Neural-network predictions for real and hypothetical materials (not first-principles results):

Task: estimate the ML-r2SCAN+rVV10 result for Mg–Te–Se glass (33 at.% Mg, 31 at.% Te and 36 at.% Se) (remark: a learned potential made the glass).
Answer: formation energy per atom -0.68 eV per atom

Q: What does ML-r2SCAN with HSE06 band edges give for Y-site Zr (Zr(Y)) in tetragonal Y4Si2O7S3 (I41/amd) (growth conditions most conducive to defect formation) (remark: further charges may be stable)?
A: The defect formation energy at mid-gap is 0.85 eV.

Q: What does ML-DD-RSH-CAM give for F vacancy in K2TlLaF8 (P2/m) (remark: further charges may be stable)?
A: The ε(+/0) − Ev is 6.57 eV.

Task: estimate the ML-r2SCAN result for rhombohedral Sc4IrCu2Al (R-3m).
Answer: intraband plasma frequency 3.56 eV

Task: estimate the ML-r2SCAN result for a neutral vacancy on the Sc sublattice (V(Sc)) in hexagonal ScPt3Al2 (P6/mmm) (scandium chemical potential at its upper limit).
Answer: E_form 2.94 eV

Q: What does ML-r2SCAN give for C15H20O3 (P-1) (remark: without LO-TO splitting)?
A: The highest optical phonon frequency at Γ is 3151 cm^-1.

Q: What does ML-r2SCAN give for a neutral vacancy on the O sublattice (V(O)) in orthorhombic Li3TiAlIn2O8 (Pna21) (oxygen chemical potential at its upper limit)?
A: The E_form is 4.64 eV.

Q: What does ML-r2SCAN+rVV10 give for monoclinic Y3Te2AsSe (P21/m)?
A: The estimated VBM–CBM gap is 0.43 eV.

Task: estimate the ML-r2SCAN+rVV10 result for rhombohedral Sr3LaP3(11-20) surface (R3c).
Answer: VBM depth below vacuum 3.34 eV

Q: What does ML-r2SCAN+U give for tetragonal ZnInMoO4 (I4mm) (remark: without LO-TO splitting)?
A: The highest optical phonon frequency at Γ is 677 cm^-1.

Q: What does ML-r2SCAN+rVV10 give for cubic GaHf3C4(210) surface (Pm-3m)?
A: The WF is 4.02 eV.

Task: estimate the ML-r2SCAN+rVV10 result for orthorhombic Ba2Al2S5(100) surface (Cmc21) (from the bulk band edges).
Answer: VBM depth below vacuum 5.19 eV

Q: What does ML-r2SCAN give for U and Fe on each other's sites in FeU2S5 (C2/c) (charge: 0)?
A: The E_f (close antisite pair) is 1.10 eV.

Q: What does ML-r2SCAN+rVV10 with HSE06 band edges give for cubic MgSe(100) on top of hexagonal MoSe2(0001)?
A: The VBM of MgSe relative to MoSe2 is -0.17 eV.

Q: What does ML-HSE06 give for triclinic Cs2PbTe2(100) surface (P-1) (from the bulk band edges)?
A: The VBM depth below vacuum is 3.80 eV.

Task: estimate the ML-r2SCAN with HSE06 band edges result for Si-site P (P(Si)) in wurtz-stannite Cu2CdSiSe4 (growth conditions most conducive to defect formation) (remark: further charges may be stable).
Answer: defect formation energy at mid-gap 1.61 eV

Task: estimate the ML-r2SCAN result for tetragonal Cu2NiGe (I4/mmm).
Answer: estimated VBM–CBM gap 0.00 eV

Task: estimate the ML-r2SCAN+rVV10 result for monoclinic Mg3NiSb(011) surface (P2).
Answer: surface energy σ 0.87 J/m2

Task: estimate the ML-r2SCAN+rVV10 result for single-layer phosphorene contacted by Rh(100).
Answer: unrelaxed W_sep 4.76 J/m2

Task: estimate the ML-r2SCAN result for a V3B2/Ga2AsP(110) stack.
Answer: interface energy E_int 1.39 J/m2

Q: What does ML-r2SCAN give for tetragonal Zn3BeSe4 (I-42m) (remark: without LO-TO splitting)?
A: The highest optical phonon frequency at Γ is 469 cm^-1.

Q: What does ML-r2SCAN give for cubic Sc4GaTe3 (Pm-3m)?
A: The estimated VBM–CBM gap is 0.00 eV.

Q: What does ML-r2SCAN give for Li2Ce3Ga3Co6Cu12 (P31m)?
A: The intraband plasma frequency is 2.33 eV.

Task: estimate the ML-HSE06 result for orthorhombic MnAl3Sb3O (Pmm2).
Answer: estimated VBM–CBM gap 0.05 eV